Estimates, from a fitted model

# ML-estimated shear modulus [GPa]; ML-estimated Young's modulus [GPa]; ML-estimated coefficient of thermal conductivity [W m⁻¹ K⁻¹]; ML-estimated point of fusion [K]
GaSb0.05As0.95: 45.4, 110, 19, 1372
FeIr5: 183, 460, 48, 2183
Cr0.95V0.05O2: 100, 250, 9, 1851
Mn1.63Co0.8Fe0.47Ca0.12Al1.98Si3O12: 97, 240, 4.1, 1656
CaZnSi: 42.4, 100, 4.1, 1330
AgRu: 66, 180, 44, 1515
MnNbSn4: 48.4, 120, 7.0, 1112
Hf6AlSiSe4: 61, 150, 4.1, 2154
MnSi4Pt3: 79, 210, 9, 1443
SeF4: 7.0, 18, 1.3, 250
Pnma EuYO3: 69, 180, 4.2, 2463
C9H5N0.96O0.04 (P-1, triclinic): 6.0, 15, 4.4, 608
BaRbF3: 17.4, 45, 1.9, 1299
Zr3C2: 104, 250, 29, 2873
Ba2Na2Mn4O9: 57, 140, 2.3, 1665
In4Cu2Hg2GeSe7: 18.3, 48, 0.9, 1014